Machine-learning estimates, not calculations

crystal & theory & remark & result \\
\hline
FePt (101) (P4/mmm)/LaCu2 (10-11) (P6/mmm) interface & estimated r2SCAN+rVV10 & - & work of separation per unit area 3.04 J/m2 \\
Hf2Si (001) (I4/mcm)/Ag (100) (Fm-3m) interface & estimated r2SCAN+rVV10 & - & work of separation per unit area 3.28 J/m2 \\
P-6m2 NbN(10-10) on I4/mmm TiGa3(001) & estimated r2SCAN+rVV10 & - & work of separation per unit area 2.79 J/m2 \\
Fe3Si (110) (Fm-3m)/LaOF (001) (P4/nmm) interface & estimated r2SCAN+rVV10 & this method failed a lab check: work of separation & work of separation per unit area 1.06 J/m2 \\
Si (111) (Fd-3m)/Bi2Te2Se (0001) (R-3m) interface & estimated r2SCAN+rVV10 & - & work of separation per unit area 0.88 J/m2 \\
Ni3N (10-11) (P6322)/NbAs (101) (I41md) interface & estimated r2SCAN+rVV10 & - & work of separation per unit area 3.54 J/m2 \\
P42/m La2Pd2O5(110) on R-3m Sr3P2O8(0001) & estimated r2SCAN+rVV10 & - & work of separation per unit area 1.15 J/m2 \\
LaSn3 (111) (Pm-3m)/PtGe2 (010) (Pnnm) interface & estimated r2SCAN+rVV10 & - & work of separation per unit area 1.68 J/m2 \\
Pm-3m YPt3(110) on I41/amd Sn(101) & estimated r2SCAN+rVV10 & - & work of separation per unit area 3.4 J/m2 \\
Nb3Au (110) (Pm-3n)/Pt2Ge (10-10) (P-62m) interface & estimated r2SCAN+rVV10 & - & work of separation per unit area 4.63 J/m2 \\
P4/mbm Nb3B2(110) on I4/mmm PbF4(001) & estimated r2SCAN+rVV10 & this method failed a lab check: work of separation & work of separation per unit area 6.51 J/m2 \\
film of Ce (001) on polar orthorhombic hafnia-type HfO2 (110) & estimated r2SCAN+rVV10 & this method failed a lab check: a work of adhesion's change between two substrates & interface separation energy 1.97 J/m2 \\
Cu3Au (100) (Pm-3m)/IrSi (101) (Pnma) interface & estimated r2SCAN+rVV10 & - & work of separation per unit area 3.48 J/m2 \\
Ag (110) (Fm-3m)/Sc2O2S (0001) (P63/mmc) interface & estimated r2SCAN+rVV10 & this method failed a lab check: work of separation & work of separation per unit area 0.66 J/m2 \\
I-42m Cu2HgSiTe4(001) on I4/mmm Bi2O2Se(101) & estimated r2SCAN+rVV10 & - & work of separation per unit area 0.52 J/m2 \\
Cu3Sn (100) (Pmmn)/Cr3C2 (001) (Pnma) interface & estimated r2SCAN+rVV10 & - & work of separation per unit area 3.09 J/m2 \\
CoSn2 (110) (I4/mcm)/MoC (10-10) (P-6m2) interface & estimated r2SCAN+rVV10 & - & work of separation per unit area 2.99 J/m2 \\
Pt (111) (Fm-3m)/SrMg2Sb2 (0001) (P-3m1) interface & estimated r2SCAN+rVV10 & this method failed a lab check: work of separation & work of separation per unit area 2.14 J/m2 \\
NbIr (100) (P4/mmm)/LaCuO3 (10-14) (R-3c) interface & estimated r2SCAN+rVV10 & - & work of separation per unit area 5.58 J/m2 \\
Pd (100) (Fm-3m)/Sr2Ru3O10 (10-1) (C2/m) interface & estimated r2SCAN+rVV10 & - & work of separation per unit area 2.18 J/m2 \\
film of Ca (111) on B-terminated MoB2 (0001) & estimated r2SCAN+rVV10 & this method has passed no lab check, and failed one on pairs that react & interface separation energy 3.25 J/m2 \\
Ba(110) on Ti-ended Ti3SiC2(0001) (312 MAX structure) & estimated r2SCAN+rVV10 & this method has passed no lab check, and failed one on pairs that react & interface separation energy 1.69 J/m2 \\
SrNb4O6 (001) (P4/mmm)/CoF2 (100) (P42/mnm) interface & estimated r2SCAN+rVV10 & this method failed a lab check: work of separation & work of separation per unit area 1.38 J/m2 \\
ZrS3 (001) (P21/m)/HfO2 (110) (Pca21) interface & estimated r2SCAN+rVV10 & - & work of separation per unit area 0.69 J/m2 \\